Estimates for ideal, clean interfaces

estimated r2SCAN+rVV10 predicts that Pbca HfO2(011) on P63/mmc CuAlO2(11-20) has a work of separation of 1.75 J/m². estimated r2SCAN+rVV10 gives P63/mmc Zn(0001) on top of P-3m1 Nd2O3(0001) (remark: this method failed a lab check: work of separation) a work of separation of 0.67 J/m². estimated r2SCAN+rVV10 gives Fm-3m NdSe(100) on top of Pm-3m LuPd(111) a work of separation of 1.58 J/m². estimated r2SCAN+rVV10 predicts that P63/mmc Zr2InN(10-10) on P63/mmc Co(0001) has a work of separation of 2.26 J/m². estimated r2SCAN+rVV10 gives Im-3m Fe(111) on top of P41212 Ti5Si4(100) a work of separation of 4.5 J/m². estimated r2SCAN+rVV10 gives P-3m1 Co2AlSi2(01-11) on Cmcm HfSi2(021) a work of separation of 2.58 J/m². estimated r2SCAN+rVV10 gives I4/mcm Mo2B(211) on top of P4/nmm CuMnAs(001) a work of separation of 3.81 J/m². estimated r2SCAN+rVV10 predicts that Fm-3m LiCl(100) on top of R-3 BaSnF6(10-10) has a work of separation of 0.34 J/m². estimated r2SCAN+rVV10 predicts that Fm-3m Cu(100) on I4/mcm V5Si3(110) has a work of separation of 3.62 J/m². estimated r2SCAN+rVV10 predicts that P4/nmm TmOI(001) on top of P63mc ZnO(11-20) has a work of separation of 0.47 J/m². estimated r2SCAN+rVV10 predicts that P63/mmc Ti3Al(0001) on P6/mmm LaCu2(10-10) has a work of separation of 3.07 J/m². estimated r2SCAN+rVV10 gives Pt3Sn(111) on ZrSiO4(101) (zircon structure) (remark: this method failed a lab check: a work of adhesion's change between two substrates) a work of separation of 1.3 J/m². estimated r2SCAN+rVV10 gives Fm-3m InTe(110) on top of R-3m CuInO2(01-12) (remark: this method failed a lab check: work of separation) a work of separation of 0.87 J/m². estimated r2SCAN+rVV10 predicts that Na(110)/WSi-terminated W5Si3(110) (remark: this method has passed no lab check, and failed one on pairs that react) has a work of separation of 1.5 J/m². estimated r2SCAN+rVV10 gives P63/mmc Be(0001) on top of C2/c Cu6Sn5(110) a work of separation of 1.98 J/m². estimated r2SCAN+rVV10 gives Ir(001)/Bi2O3(−101) (remark: this method failed a lab check: a work of adhesion's change between two substrates) a work of separation of 1.61 J/m².